A fitted model's guesses for possibly hypothetical materials

ML-r²SCAN run on amorphous Ca75Ti25 (remark: a learned potential made the glass) finished: ρ = 2.05 g/cm^3
ML-r2SCAN+rVV10 run on amorphous Si57Ge25Ta11P7 oxide (remark: a learned potential made the glass) finished: ρ = 3.18 g/cm^3
ML-r2SCAN+rVV10 run on amorphous Si53Hf47 (remark: a learned potential made the glass) finished: ρ = 9.66 g/cm^3
ML-r2SCAN+rVV10 run on amorphous 68.9BaO-21.9SiO2-7.7Lu2O3-1.6Ta2O5 (mol%) (remark: a learned potential made the glass) finished: ρ = 5.63 g/cm^3
ML-r2SCAN+rVV10 run on amorphous Si0.74B0.14Al0.12O0.494N0.917 (remark: a learned potential made the glass) finished: ρ = 2.78 g/cm^3
ML-r2SCAN+rVV10 run on amorphous Zn80Si20 oxide (remark: a learned potential made the glass) finished: ρ = 4.75 g/cm^3
ML-r2SCAN+rVV10 run on amorphous As21Ga12Se67 (remark: a learned potential made the glass) finished: ρ = 4.47 g/cm^3
ML-r2SCAN+rVV10 run on amorphous 40.8Nb2O5-39.4TiO2-19.7ZrO2 (mol%) (remark: a learned potential made the glass) finished: ρ = 4.44 g/cm^3
ML-r2SCAN+rVV10 run on amorphous Ga14Te52Se34 (remark: a learned potential made the glass) finished: ρ = 5.25 g/cm^3
ML-r2SCAN+rVV10 run on amorphous S20Ge20Te49Se11 (remark: a learned potential made the glass) finished: ρ = 4.67 g/cm^3
ML-r2SCAN+rVV10 run on amorphous Ge22Zn30S40Te8 (remark: a learned potential made the glass) finished: ρ = 4.08 g/cm^3
ML-r2SCAN+rVV10 run on amorphous Li20W17Te63 (remark: a learned potential made the glass) finished: ρ = 6.04 g/cm^3